# Estimates from a network trained on simulations for possibly hypothetical materials

When Mn and Si on each other's sites in YMn2Si2 (space group I4/mmm) (charge: 0) is calculated with ML-r2SCAN meta-GGA, the ΔE for site exchange of a nearby atom pair is 2.6 eV.
When the Ni–Al exchange defect in orthorhombic Al2 La1 Ni1 (space group Cmcm, #63) (charge: 0) is calculated with ML-r2SCAN meta-GGA, the ΔE for site exchange of a nearby atom pair is 1.5 eV.
We ran ML-r²SCAN+rVV10 on the Cu–Rb exchange defect in tetragonal Cu1 Rb2 Se2 (space group P4/nmm, #129) (charge: 0) and found that its ΔE for site exchange of a nearby atom pair is 1.9 eV.
When Ir and Ti on each other's sites in Ti2Nb2Ir (space group I4/mmm) (charge: 0) is calculated with ML-r2SCAN meta-GGA, the ΔE for site exchange of a nearby atom pair is 1.4 eV.